Estimates from a network trained on simulations for real and hypothetical materials:

When Pm-3m LaAlO3(110) on Fm-3m K2Pt(110) is calculated with ML-r2SCAN+rVV10 with HSE06 band edges, the valence band lineup (LaAlO3 measured from K2Pt) is -2.06 eV.

When P63/mmc CuAlO2(10-10) covered by P63/mmc MoS2(0001) is calculated with ML-r2SCAN+rVV10 with HSE06 band edges, the valence band lineup (MoS2 measured from CuAlO2) is 0.51 eV.

We ran ML-r2SCAN+rVV10 with HSE06 band edges on R-3 La4Ti3O12(10-14) on I4/mmm Ba2PbO4(001) and found that its valence band lineup (La4Ti3O12 measured from Ba2PbO4) is -0.06 eV.

We ran ML-r2SCAN+rVV10 with HSE06 band edges on P21 Te2O5(001) covered by Fd-3m Mg2GeO4(111) and found that its valence band lineup (Mg2GeO4 measured from Te2O5) is -0.45 eV.

We ran ML-r2SCAN+rVV10 with HSE06 band edges on 6H SiC(10-10) covered by I4/mmm BaO2(110) and found that its valence band lineup (BaO2 measured from SiC) is -0.74 eV.

When Ia-3 Mg3P2(110) on P42/nmc HfO2(100) is calculated with ML-r2SCAN+rVV10 with HSE06 band edges, the valence band lineup (Mg3P2 measured from HfO2) is 3.10 eV.

We ran ML-r2SCAN+rVV10 with HSE06 band edges on P-3m1 SrMg2N2(0001) covered by P4/nmm SnO(001), lattice match 2 and found that its valence band lineup (SnO measured from SrMg2N2) is 0.11 eV.

When F-43m BeSe(100) covered by R-3m Bi2Te3(0001), lattice match 2 is calculated with ML-r2SCAN+rVV10 with HSE06 band edges, the valence band lineup (Bi2Te3 measured from BeSe) is -0.24 eV.